Crystal; Space group; Case; Theory; Result
K2In12Ga2Si3O30; C2/m; -; ML-HSE06 hybrid DFT; high-frequency relative permittivity 3.29
Ta2Ti3BN4; C2/m; (010) face; ML-r2SCAN meta-GGA; surface energy 1.62 J m-2
I4/mmm CsAuCl3(112) on Pna21 CdP2(100); -; -; ML-r2SCAN+rVV10 with HSE06 band edges; Ev(film) - Ev(substrate) -0.54 eV
Ba3V4(PO4)6; P21; -; ML-HSE06 hybrid DFT; high-frequency relative permittivity 3.01